Estimates, from a fitted model

# ML-estimated total thermal conductivity [W/(m K)]; ML-estimated characteristic Debye temperature [K]; ML-estimated atomic volume Ω [Å³]; ML-estimated ΔH_f [eV atom⁻¹]; ML-estimated bulk modulus [GPa]
TlSmSe2 = 1.04 180 29 -1.52 40.0
AgNdSeO [#129] = 1.69 250 19.1 -2.09 78
Ca0.3Ba0.7F2 = 2.69 320 17.3 -4.21 62
CdKSb = 1.64 180 32 -0.46 25.2
SbGeTe3 [#148] = 0.72 170 32 -0.13 34.9
DyScSb0.85N0.15 = 6.7 270 24 -1.06 77
W6Bi4Gd3K3O30 = 1.71 300 14.1 -2.38 98
Mn3Ge2Te6 = 1.60 160 28 -0.34 28.3
MgSe3S2 = 1.62 210 25 -0.51 23.5
InTa3S6 = 3.49 240 21 -1.11 64
Pb2Dy3I4Br9 = 0.479 120 36 -1.60 16.0
Zr2.9Sc0.1Ge = 6.4 300 21 -0.61 110
Sm6Mn4Se13 = 1.56 220 26 -1.68 60
PbRb4Cl6 [#167] = 0.463 140 34 -1.93 13.7
Ba4GdB3O10 = 1.52 340 15.2 -3.20 82
GaNbS4 [#12] = 2.23 270 22 -0.95 35.3